## AgYSrTe3 (130) (Cmcm, orthorhombic)
ML-r2SCAN+rVV10 results
ionization energy: 4.55 eV

## MoBe4O7 (P63mc, hexagonal)
ML-DFT (r2SCAN) results
shear modulus: 127 GPa

## β-Al1.5Ga0.5O3/β-Al0.75Ga1.25O3 interface, strained to β-Ga2O3 (010)
an ML model of a dielectric-dependent hybrid + spin-orbit coupling results
remark: this method failed a lab check
hole barrier from the first layer into the second: -0.15 eV

## WPtSe4 (Cm, monoclinic), temperature: 300
ML-r2SCAN+rVV10 results
mean lattice thermal conductivity with one isotope of each element at 300 K by the Boltzmann equation in r2SCAN: 17.6 W/(m K)

## largely disordered Rh on amorphous Al2O3
ML-DFT (r2SCAN) results
remark: a learned potential made the glass; this method failed a lab check
effective work function: 5.01 eV

## VON (Pm)
ML-hybrid DFT (HSE06) results
electronic permittivity: 10.1

## amorphous SiO2/HfO2 with an oxide layer of 50% Eu and 50% V
ML-DFT (r2SCAN) results
remark: a learned potential made the glass; this method failed a lab check; the HfO2 is largely crystalline
threshold shift: -0.274 V

## V3Rh/6H-SiC(0001) contact
ML-r2SCAN with HSE06 band edges results
remark: this method failed a lab check
electron barrier: 0.85 eV

## ordered Ga0.25Al0.75Sb (Cm, monoclinic), (Al_Ga + Ga_Al) defect complex, charge: 0
ML-DFT (r2SCAN) results
energy to exchange two nearby atoms: -0.07 eV

## amorphous Ti62B22N16
ML-DFT (r2SCAN) results
remark: a learned potential made the glass; the modulus is about 15% above a fully relaxed glass's
Young's modulus: 192 GPa

## AlZnPS (R3m, rhombohedral), phosphorus vacancy, in the growth limit that most favours this defect
ML-r2SCAN with HSE06 band edges results
remark: further charges may be stable
formation energy with Fermi level in mid gap: 3.16 eV

## amorphous Ge25As10Ga7Se58
ML-r2SCAN with HSE06's shift results
remark: a learned potential made the glass; this method failed a lab check
predicted Tauc gap: 1.43 eV